Surrogate-model predictions

According to estimated DFT-r2SCAN, vacancy-assisted diffusion of substitutional vanadium on Si sites in 4H-SiC (2+ charge state) has a migration barrier of 5.38 eV. At the estimated DFT-r2SCAN level, vacancy-assisted diffusion of substitutional S on C sites in rocksalt TiC shows a migration barrier of 4.48 eV. According to ML-estimated DFT-HSE06, interstitial Cr diffusion in zincblende BN (1+ charge state) has a migration barrier of 1.99 eV. At the ML-predicted DFT-r2SCAN level, interstitial P diffusion in ordered crystalline InGaZnO4 (3+ charge state) shows a migration barrier of 1.74 eV. According to ML-predicted DFT-r2SCAN, interstitial Sn diffusion in cuprite Cu2O (4+ charge state) has a migration barrier of 1.06 eV. According to ML-estimated DFT-r2SCAN, F migration by the interstitial mechanism in TiO2 [I41/amd] (anatase, charge +1) has a migration barrier of 1.64 eV. According to estimated DFT-r2SCAN, Au migration by the interstitial mechanism in Si3N4 [P63/m] (β-phase, charge 0) has a migration barrier of 0.25 eV. At the ML-predicted DFT-r2SCAN level, interstitial W diffusion in corundum Al2O3 (4+ charge state) shows a migration barrier of 4.14 eV. According to ML-DFT-HSE06, interstitial In diffusion in monoclinic HfO2 (1+ charge state) has a migration barrier of 2.19 eV. According to estimated DFT-r2SCAN, interstitial N diffusion in rhombohedral LaAlO3 (3- charge state) has a migration barrier of 1.63 eV. At the ML-estimated DFT-HSE06 level, interstitial Cd diffusion in ordered zincblende Si0.5Ge0.5 (1+ charge state) shows a migration barrier of 0.68 eV. At the ML-DFT-r2SCAN level, vacancy-assisted diffusion of substitutional Al on Si sites in fluorite-type CoSi2 shows a migration barrier of 2.02 eV.